According to ML-r2SCAN+rVV10, amorphous Si58Ge29Na13 oxide (remark: a learned potential made the glass) has a density of 2.78 g/cc.
At the ML-r2SCAN level, amorphous SiO2/HfO2 with an oxide layer of 75% Ca and 25% Ba (remark: a learned potential made the glass; this method failed a lab check; the HfO2 is largely crystalline) shows a gate threshold voltage shift of -1.045 V.
At the ML model of a dielectric-dependent hybrid + SOC level, β-Al0.75Ga1.25O3/β-In0.25Ga1.75O3 on β-Al0.25Ga1.75O3(010) (remark: this method failed a lab check) shows a barrier height for electrons going from β-Al0.75Ga1.25O3 to β-In0.25Ga1.75O3 of -1.04 eV.
At the ML-HSE06 level, ZnPu2UO8 [F222] shows an estimated VBM–CBM gap of 2.52 eV.
At the ML-r2SCAN level, Mo deposited on ZnTe(001) shows an interface energy E_int of 1.64 J/m^2.
According to an ML model of the study of adsorption in HSE06 (starting from r2SCAN's structures), the (112) Zr2TiPtN surface [P4/mmm, #123] has a Cl adsorption energy (HSE06) of -2.94 eV.
According to ML-r2SCAN, amorphous Si0.53Mg0.47O0.914N0.411 (remark: a learned potential made the glass) has a static relative permittivity of 8.4.
According to ML-r2SCAN+rVV10 with HSE06 band edges, the AlTi4N3(0001)/BeTe(110) interface (remark: this method failed a lab check) has a Schottky barrier Φn of 0.89 eV.
According to ML-HSE06, the (100) surface of YPS4 [P21/c] (from the bulk band edges) has a VBM depth below vacuum of 7.02 eV.
At the ML-r2SCAN level, ScMgSn2 [P4/mmm] (remark: without LO-TO splitting) shows a highest phonon wavenumber at q = 0 (without LO–TO splitting) of 223 cm-1.
According to ML-r2SCAN+rVV10, potassium trichlorocadmate [P212121, #19] has an E_form of -1.78 eV per atom.
At the ML-r2SCAN level, NiCuAu2 [P4/mmm, #123] shows an estimated VBM–CBM gap of 0.00 eV.